Learned estimates of DFT results for materials that may not exist (not calculations).

Task: estimate the ML-r2SCAN+rVV10 result for a film of SrSnO₃(001) on CdZnTe₂(100) [zincblende (110)] (remark: this method failed a lab check).
Answer: work of separation 0.86 J/m²

Task: estimate the ML-r2SCAN+rVV10 result for a film of YZn(111) on tetragonal GeO₂(100), coincidence cell 3 (remark: this method failed a lab check).
Answer: work of separation 3.43 J/m²

Q: What does ML-r2SCAN+rVV10 give for a film of YP(100) on PtGe₂(101) (remark: this method failed a lab check)?
A: The work of separation is 1.49 J/m².

Task: estimate the ML-r2SCAN+rVV10 result for a film of K₂Pt(111) on NaF(100) (remark: this method failed a lab check).
Answer: work of separation 0.21 J/m²

Q: What does ML-r2SCAN+rVV10 give for I4/mcm Zr2Ni(110) on C2/m NbTe2(20-1) (remark: this method failed a lab check)?
A: The work of separation is 2.28 J/m².

Q: What does ML-r2SCAN+rVV10 give for a film of Al(100) on As₂S₃(010) (remark: this method failed a lab check)?
A: The work of separation is 0.63 J/m².

Task: estimate the ML-r2SCAN+rVV10 result for Fm-3m LiCl(100) on R-3 BaSnF6(10-10) (remark: this method failed a lab check).
Answer: work of separation 0.34 J/m²

Task: estimate the ML-r2SCAN+rVV10 result for a film of InGaP₂(112) [zincblende (110)] on Ca₂ZnN₂(001) (remark: this method failed a lab check).
Answer: work of separation 0.71 J/m²